Formula & Symmetry & Case & Theory & Ionization potential [eV] \\
\hline
C$_{14}$H$_{11}$N$_3$O$_5$ & P$\bar{1}$, No. 2 & (212) slab, from the bulk band edges & ML-HSE06 & 6.3 \\